BaCaGe₂O₁₀Ti₂ (P2₁, no. 4)
functional: ML-r2SCAN shifted to the HSE06 gap
589 nm birefringence: 0.110

FH₃Li₄O₃ (P2₁/m, no. 11)
functional: ML-r²SCAN
valence-band Fröhlich constant: 9.4